ML-r2SCAN+D3 predicts that glassy Si–As–Sb–Te–Se (12 at.% Si, 19 at.% As, 9 at.% Sb, 56 at.% Te and 4 at.% Se) (remark: a learned potential made the glass) has a ΔE$_{form}$ of 0.04 eV atom⁻¹.
ML-r2SCAN meta-GGA predicts that amorphous Si63Al24Y13 oxide (remark: a learned potential made the glass) has a ΔE$_{form}$ of -3.07 eV atom⁻¹.
ML-r2SCAN meta-GGA gives amorphous Ge oxynitride with 23% N (remark: a learned potential made the glass) a ΔE$_{form}$ of -1.68 eV atom⁻¹.
ML-r2SCAN+D3 gives glassy Sn–Si–Sb–S (30 at.% Sn, 19 at.% Si, 36 at.% Sb and 15 at.% S) (remark: a learned potential made the glass) a ΔE$_{form}$ of -0.06 eV atom⁻¹.
ML-r2SCAN+D3 gives glassy As–Te–Se (41 at.% As, 40 at.% Te and 19 at.% Se) (remark: a learned potential made the glass) a ΔE$_{form}$ of 0.08 eV atom⁻¹.
ML-r2SCAN meta-GGA predicts that glassy Si$_{0.39}$Ti$_{0.36}$La$_{0.25}$O$_{x}$ (remark: a learned potential made the glass) has a ΔE$_{form}$ of -3.19 eV atom⁻¹.
ML-r2SCAN meta-GGA gives glassy Si-Ta-Ti-O-N (cation ratio Si:Ta:Ti = 49:34:17, N/(N+O) = 0.09) (remark: a learned potential made the glass) a ΔE$_{form}$ of -2.74 eV atom⁻¹.
ML-r2SCAN+D3 predicts that glassy Si–As–Te–Se (14 at.% Si, 19 at.% As, 47 at.% Te and 20 at.% Se) (remark: a learned potential made the glass) has a ΔE$_{form}$ of -0.02 eV atom⁻¹.
ML-r2SCAN meta-GGA predicts that glassy Si-Sc-O-N (cation ratio Si:Sc = 60:40, N/(N+O) = 0.21) (remark: a learned potential made the glass) has a ΔE$_{form}$ of -2.77 eV atom⁻¹.
ML-r2SCAN+D3 predicts that amorphous Ge30Sb19Si14Te24Se13 (remark: a learned potential made the glass) has a ΔE$_{form}$ of 0.03 eV atom⁻¹.
ML-r2SCAN meta-GGA gives glassy Si$_{0.55}$La$_{0.35}$Al$_{0.1}$O$_{x}$ (remark: a learned potential made the glass) a ΔE$_{form}$ of -3.25 eV atom⁻¹.
ML-r2SCAN meta-GGA predicts that glassy Si-Sc-O-N (cation ratio Si:Sc = 78:22, N/(N+O) = 0.08) (remark: a learned potential made the glass) has a ΔE$_{form}$ of -2.88 eV atom⁻¹.
ML-r2SCAN meta-GGA predicts that glassy Si-Y-Sc-O-N (cation ratio Si:Y:Sc = 45:42:13, N/(N+O) = 0.23) (remark: a learned potential made the glass) has a ΔE$_{form}$ of -2.94 eV atom⁻¹.
ML-r2SCAN meta-GGA gives glassy Ge-La-O-N (cation ratio Ge:La = 80:20, N/(N+O) = 0.37) (remark: a learned potential made the glass) a ΔE$_{form}$ of -1.78 eV atom⁻¹.
ML-r2SCAN+D3 predicts that glassy Ge–As–Sb–Te–Se (8 at.% Ge, 23 at.% As, 14 at.% Sb, 16 at.% Te and 39 at.% Se) (remark: a learned potential made the glass) has a ΔE$_{form}$ of -0.05 eV atom⁻¹.
ML-r2SCAN+D3 gives amorphous Sb11Ga12Te77 (remark: a learned potential made the glass) a ΔE$_{form}$ of -0.04 eV atom⁻¹.
ML-r2SCAN meta-GGA gives amorphous Ti46Al33Ge21 oxide (remark: a learned potential made the glass) a ΔE$_{form}$ of -2.82 eV atom⁻¹.
ML-r2SCAN+D3 gives amorphous Sb13Ge11Se67Te9 (remark: a learned potential made the glass) a ΔE$_{form}$ of -0.08 eV atom⁻¹.
ML-r2SCAN+D3 predicts that glassy Ga–Ge–Se–S (11 at.% Ga, 51 at.% Ge, 23 at.% Se and 15 at.% S) (remark: a learned potential made the glass) has a ΔE$_{form}$ of -0.16 eV atom⁻¹.
ML-r2SCAN+D3 gives glassy Ge–As–Te (18 at.% Ge, 33 at.% As and 49 at.% Te) (remark: a learned potential made the glass) a ΔE$_{form}$ of 0.10 eV atom⁻¹.
ML-r2SCAN meta-GGA gives glassy Al$_{0.48}$Ta$_{0.3}$Si$_{0.22}$O$_{x}$ (remark: a learned potential made the glass) a ΔE$_{form}$ of -3.01 eV atom⁻¹.
ML-r2SCAN+D3 predicts that amorphous As26Ge25Si16Te26Se7 (remark: a learned potential made the glass) has a ΔE$_{form}$ of 0.04 eV atom⁻¹.
ML-r2SCAN meta-GGA gives amorphous As68Y25Ti7 oxide (remark: a learned potential made the glass) a ΔE$_{form}$ of -2.40 eV atom⁻¹.
ML-r2SCAN meta-GGA gives glassy GeYO$_{x}$ (Ge:Y = 83:17) (remark: a learned potential made the glass) a ΔE$_{form}$ of -2.33 eV atom⁻¹.
ML-r2SCAN meta-GGA gives glassy Si$_{0.56}$Y$_{0.33}$Mg$_{0.11}$O$_{x}$ (remark: a learned potential made the glass) a ΔE$_{form}$ of -3.22 eV atom⁻¹.
ML-r2SCAN meta-GGA predicts that glassy Si$_{0.46}$Ta$_{0.45}$Al$_{0.09}$O$_{x}$ (remark: a learned potential made the glass) has a ΔE$_{form}$ of -2.94 eV atom⁻¹.
ML-r2SCAN meta-GGA gives glassy Al-O-N (N/(N+O) = 0.4) (remark: a learned potential made the glass) a ΔE$_{form}$ of -2.29 eV atom⁻¹.
ML-r2SCAN+D3 predicts that glassy Ge–As–Sb–Te–Se (8 at.% Ge, 20 at.% As, 19 at.% Sb, 15 at.% Te and 38 at.% Se) (remark: a learned potential made the glass) has a ΔE$_{form}$ of -0.06 eV atom⁻¹.
ML-r2SCAN meta-GGA gives amorphous Ta45Al43Si12 oxide (remark: a learned potential made the glass) a ΔE$_{form}$ of -3.01 eV atom⁻¹.
ML-r2SCAN meta-GGA gives glassy Ti-Si-O-N (cation ratio Ti:Si = 59:41, N/(N+O) = 0.22) (remark: a learned potential made the glass) a ΔE$_{form}$ of -2.48 eV atom⁻¹.
ML-r2SCAN meta-GGA predicts that glassy Si-Sc-La-O-N (cation ratio Si:Sc:La = 64:31:5, N/(N+O) = 0.36) (remark: a learned potential made the glass) has a ΔE$_{form}$ of -2.46 eV atom⁻¹.
ML-r2SCAN meta-GGA gives glassy Ge$_{0.55}$Al$_{0.45}$O$_{x}$ (remark: a learned potential made the glass) a ΔE$_{form}$ of -2.52 eV atom⁻¹.